Machine-learning estimates (not calculations).

Sc4IrPd3 intermetallic [P4/mmm]
functional: ML-r2SCAN meta-GGA
width of hyperbolic range: 0.000 eV